Learned estimates of DFT results for possibly hypothetical materials:

[ML-r2SCAN] K3ScMo3O12 (space group Pca21): mean electron mass = 6 electron masses
[ML-r2SCAN+rVV10] Rb2Li2TeSe (space group P4mm): mean electron mass = 0.3 electron masses
[ML-r2SCAN] K₆ZnO₄ (space group P6₃mc, No. 186): mean electron mass = 0.4 electron masses
[ML-r2SCAN+U] V₂FeP₂O₁₆ (space group R-3, No. 148): mean electron mass = 9 electron masses
[ML-r2SCAN+rVV10] CsGeSe₃ (space group P2₁/c, No. 14): mean electron mass = 1.0 electron masses
[ML-r2SCAN] TlSO₃Cl (space group R-3m, No. 166): mean electron mass = 1.1 electron masses
[ML-r2SCAN+rVV10] Rb₂NbSeBr₅ (space group I4mm, No. 107): mean electron mass = 1.3 electron masses
[ML-r2SCAN] KAlNpN₃ (space group P-1, No. 2): mean electron mass = 4 electron masses
[ML-r2SCAN] CeOF (space group P4/nmm, No. 129): mean electron mass = 8 electron masses
[ML-r2SCAN+rVV10] Ag₂₄RhP₇Te₃₂ (space group Cm, No. 8): mean electron mass = 0.6 electron masses
[ML-r2SCAN+rVV10] Cs₃VTe₄ (space group Pnma, No. 62): mean electron mass = 3 electron masses
[ML-r2SCAN+rVV10] SiH₆F₆N₃P (space group R-3m, No. 166): mean electron mass = 0.7 electron masses